A fitted model's guesses for materials that may not exist (not calculations)

| Formula | Space group | System | Theory | Remark | Result |
|---|---|---|---|---|---|
| Fe2Rh3Bi (113) | P4/nmm | - | ML-r2SCAN meta-GGA | - | work function 4.40 eV |
| BaGe/GaAs(100) Schottky contact | - | - | ML-r2SCAN meta-GGA | - | interface energy E_int -0.46 J/m² |
| K4Mg3ZnAs4 | P-42m | interstitial Mg | ML-HSE06 hybrid DFT | further charges may be stable | (0/+1) donor level above the valence band 1.69 eV |
| Zn3Cu4As4 (310) | Immm | - | ML-r2SCAN meta-GGA | - | surface energy 0.44 J/m² |
| Hf7SiO16 | F-43m | - | ML-GGA-PBEsol | without LO-TO splitting | highest optical phonon frequency at Γ 810 cm^-1 |
| Zr2N2Po | C2/c | substitutional La on the Po site, growth conditions most conducive to defect formation | ML-r2SCAN+rVV10 with HSE06 band edges | further charges may be stable | formation energy (EF = Eg/2) 2.48 eV |
| Rb4SrU3Se3S9 | Im-3m | substitutional As on the Rb site, growth conditions most conducive to defect formation | ML-r2SCAN with HSE06 band edges | further charges may be stable | formation energy (EF = Eg/2) 1.46 eV |
| Ru5Ir4Ni | P4/mmm | - | ML-r2SCAN meta-GGA | - | compression modulus 338 GPa |
| amorphous Si48La38Al8Ti6 oxide | - | - | ML-HSE06 hybrid DFT | a learned potential made the glass | predicted Eg (with band tails) 5.16 eV |
| Eu2W2O7 | Fd-3m | - | ML-HSE06 hybrid DFT | - | predicted band-gap energy 0.00 eV |
| defect spinel Zn2Ti3O8 | - | pair of Ti_Zn and Zn_Ti antisite defects, charge: 0 | ML-r2SCAN meta-GGA | - | total energy change on exchanging the positions of two nearby atoms 1.29 eV |
| Ca5Ga6O14 | P21/c | - | ML-HSE06 hybrid DFT | - | optical dielectric constant 3.08 |
| In dissolved in Ni at 600 K | - | - | ML-r2SCAN meta-GGA | - | free energy of solute segregation to grain boundaries -0.74 eV |
| Ruddlesden-Popper dicalcium manganate | I41/acd | Ca vacancy migration, ion charge: 2, path: the easiest | ML-r2SCAN+U on a learned potential's paths | - | migration energy barrier 1.57 eV |
| amorphous aluminum tantalum lanthanum oxide (Ta/(Al+Ta+La) = 0.31, La/(Al+Ta+La) = 0.25) | - | - | an ML model of a learned potential | - | volumetric mass density 5.80 g cm⁻³ |
| CrTeO6 | P21 | (102) surface | ML-r2SCAN+U | - | IP 8.60 eV |